Surrogate-model predictions

Crystal, System, Functional, Migration barrier [eV]
α-quartz GeO2, "migration of the B interstitial, charge state -1", ML-estimated r2SCAN, 2.12